Estimated by a model fitted to DFT

| Compound | Symmetry | System | Method | Remark | Result |
|---|---|---|---|---|---|
| silicon | - | Sb substituting Si and migrating via a Si vacancy in charge state -2 | ML-r2SCAN | - | migration barrier 1.33 eV |
| zircon, ZrSiO4 | - | nearest-neighbour configuration of substitutional Sc on the Si site and the Mn interstitial | ML-HSE06 | shallow levels aren't counted | thermodynamic +3/+2 level above the valence band 1.43 eV |
| monoclinic Ga2O3 | - | complex of the Sc_Ga substitutional defect and Ca substituting for Ga at nearest-neighbour separation | ML-predicted HSE06 | shallow levels aren't counted | position of the +1/0 level above the VBM 0.5 eV |
| zinc-blende InP | - | nearest-neighbor pair of an In_i interstitial and substitutional B on the In sublattice | ML-predicted HSE06 | - | binding energy, neutral complex from neutral partners 1.04 eV |
| Si2N2O | Cmc21 | interstitial C beside a Te_O substitution | ML-HSE06 | shallow levels aren't counted | thermodynamic charge transition level (+1/0) from the valence band 2.3 eV |
| GaAs | F-43m | interstitial Sn diffusion, zinc-blende, charge +1 | ML-predicted HSE06 | - | migration barrier 1.03 eV |
| HfZrO4 | Pc | Ta on Hf's site next to Te on O's site, an ordered alloy | ML-HSE06 | shallow levels aren't counted | -3/-5 charge-state transition energy above the VBM 5.45 eV |
| Ge | Fd-3m | Li migration by the vacancy mechanism, diamond-cubic, on Ge's site, paired with a vacancy of Ge, charge -1 | ML-estimated HSE06 | - | activation energy for migration 1.24 eV |
| α-quartz SiO2 | - | nearest-neighbor pair of Sr replacing a Si atom and F in place of one O atom | estimated HSE06 | - | binding energy with pair and constituents neutral 6.49 eV |
| HfO2 | Pca21 | 1NN complex of substitutional Se on the O site with Lu at a site normally held by Hf | estimated HSE06 | shallow levels aren't counted | transition level for +3/+1 relative to the VBM 1.26 eV |
| β-Si3N4 | P63/m | Li substituting for Si immediately neighbouring the Zr_Si substitutional defect | ML-predicted HSE06 | shallow levels aren't counted | energy of the 0/-1 transition below the conduction band bottom 4.96 eV |
| zinc-blende AlAs | - | substitutional Si on the Al site immediately neighbouring a single Fe atom replacing Al | ML-predicted HSE06 | - | binding energy for E_F pinned at mid-gap 0.44 eV |